# Surrogate-model predictions for materials that may not exist (not simulated directly)

formula; symmetry; case; method; remark; result
Sc2MnAs3Ir3Au; No. 115; -; ML-r²SCAN; -; plasma energy 2.74 eV
GaAs0.0625Sb0.9375/GaSb on InAs(001); -; -; ML-HSE06 + SOC; this method failed a lab check; electron barrier from GaAs0.0625Sb0.9375 into GaSb 0.10 eV
Pb(100)/single-layer SnSe2 junction; -; -; ML-r2SCAN+rVV10; -; unrelaxed work of adhesion 0.65 J m⁻²
AlBi15Br48(22-1) slab; No. 8; -; ML-r2SCAN+rVV10; -; specific surface energy 0.19 J m⁻²
amorphous SiO2-SnO2 (molar ratio 90:10); -; -; ML-r2SCAN+rVV10; a learned potential made the glass; elastic modulus 67 GPa
Sr5Sb3F; No. 140; Sr_i diffusion, ion charge: 2, path: the easiest; ML-HSE06 on a learned potential's paths; -; diffusion energy barrier 0.21 eV
amorphous Si57La33Ca10 oxide; -; -; ML-r²SCAN; a learned potential made the glass; static dielectric constant ε_0 11.3
YF3(010) [Pnma] grown on GdScO3(100) [Pnma]; -; -; ML-r2SCAN+rVV10 with HSE06 band edges; 4f levels left out; hole barrier from YF3 into GdScO3 -3.17 eV
BaMn6Ag4; P-6m2; (10-11) surface; ML-r²SCAN; -; vacuum work function 3.28 eV
Fr3CsPa4O12; P-1; (01-1) surface; ML-r²SCAN; -; E_vac − E_VBM 3.98 eV
cubic Sr2ZnMoO6; -; -; ML-HSE06; -; estimated band gap 3.50 eV
orthorhombic KMnF3; No. 62; -; ML-r2SCAN+U; without LO-TO splitting; maximum zone-center phonon frequency (no LO-TO splitting) 460 cm-1
MnCo2SiIr(101) slab; No. 44; -; an ML model of the study of adsorption in HSE06 (starting from r2SCAN's structures); -; E_ads(O) from HSE06 -0.16 eV
crystalline IrMo in contact with a-HfO2; -; -; ML-r²SCAN; a learned potential made the glass; unrelaxed W_sep 2.79 J m⁻²
Td-WTe2/single-layer HfS2 junction; -; -; ML-r2SCAN+rVV10; -; unrelaxed work of adhesion 0.25 J m⁻²
ZrSi(112) slab; No. 141; -; ML-r2SCAN+rVV10; -; vacuum work function 4.18 eV
FrSnBi; No. 20; -; ML-r²SCAN; -; r2SCAN-BTE orientationally averaged lattice thermal conductivity at 300 K in the isotopically pure limit 0.240 W/m·K
BaSrAuN; Cmcm; -; ML-r2SCAN+rVV10; -; electron effective mass 0.263 m_0
amorphous Ge21As21Sb9Se12S37 (at.%); -; -; ML-r2SCAN+D3; a learned potential made the glass; formation energy -0.12 eV atom⁻¹
MgTe(100) slab; No. 136; -; ML-r²SCAN; -; E_vac − E_VBM 6.20 eV
Ni3B on an InGaAs2(001) substrate; -; -; ML-r²SCAN; -; interfacial energy γ 1.13 J m⁻²
CaTi(AsO4)2(001) slab; No. 12; -; ML-r²SCAN; -; specific surface energy 0.69 J m⁻²
LaWN3; No. 40; at 300 kelvin; ML-r²SCAN; -; monoisotopic lattice thermal conductivity 6.1 W/m·K
Mg12InGa2P3Se12; No. 2; -; ML-r²SCAN; -; r2SCAN-BTE orientationally averaged lattice thermal conductivity at 300 K in the isotopically pure limit 3.02 W/m·K